melt-quenched amorphous Sb29Te55S16; ML-r²SCAN+rVV10 (remark: a learned potential made the glass); density: 5.48 g cm⁻³
orthorhombic FeRhGe2 (Pmc21), one iron and one rhodium atom with their lattice sites swapped, charge: 0; ML-r2SCAN; antisite pair formation energy (nearby sites): 0.34 eV
Cmc21 MoP2(111) on Cmcm Ta3N5(110); ML-r²SCAN+rVV10 (remark: this method failed a lab check); W_sep: 1.63 J/m2
NaAlTiO4 (R3); ML-r2SCAN; mh: 10.5 m_e
monoclinic Ca2CrAsO6 (P21/c), (010) surface, from the bulk band edges; ML-r²SCAN+U; VBM depth below vacuum: 6.19 eV
orthorhombic Ca10Mn12Pb5O27 (Pmm2); ML-r²SCAN+U; electron effective mass m*: 0.62 m_e
Pd(111) on top of TeO2(100) (paratellurite structure); ML-r²SCAN+rVV10 with HSE06 band edges; Schottky barrier height for electrons: 2.15 eV
Al3BO6 (P-1), at 300 K; ML-r2SCAN; isotope-pure lattice thermal conductivity (LTC): 23.4 W m⁻¹ K⁻¹
KHgTlTe (F-43m); ML-r2SCAN; total (electronic + ionic) dielectric constant: 25.0
WC-type ZrTe(10-11)/trigonal CaI2(0001) interface; ML-r²SCAN+rVV10 with HSE06 band edges (remark: this method failed a lab check); Schottky barrier height for electrons: 0.48 eV
Ni4ZnAl5 (P-3m1), (11-20) surface; ML-RPBE; DFT-RPBE CO adsorption energy: -1.18 eV
GaAs/In0.125Ga0.875As0.75Sb0.25 heterojunction (substrate: GaP(110)); ML-HSE06 with spin–orbit coupling (remark: this method failed a lab check); valence band offset ΔEv (positive if lower in the second layer): -0.48 eV